# Learned estimates of DFT results for known or invented materials (not calculations)

Crystal  Space group  Method  Cohesive energy (E_coh) [eV/atom]
orthorhombic Ga₆Mg₃P₄N₄  Pbca  ML-r2SCAN+rVV10  3.96
RuCl2F5  P-1  ML-r2SCAN+rVV10  3.16
monoclinic Pt₂CuZnMg₂Y₂  C2  ML-r2SCAN  4.27
triclinic BP₃N₆  P1  ML-r2SCAN  5.06
orthorhombic Y₂MgCa₂  Immm  ML-r2SCAN  2.77
monoclinic Y₄ScSrGe₂  P2/c  ML-r2SCAN  4.25
triclinic PbTiNOF₉  P1̄  ML-r2SCAN  4.18
orthorhombic TaB  Pmma  ML-r2SCAN  7.94
orthorhombic LaGeSe₄  P2₁2₁2₁  ML-r2SCAN+rVV10  4.32
rhombohedral SnBi₂S₂  R3̄m  ML-r2SCAN+rVV10  3.19
tetragonal Pb₂Zr₂Sr  P4/nmm  ML-r2SCAN  4.09
orthorhombic FeSb₄  C222₁  ML-r2SCAN  2.87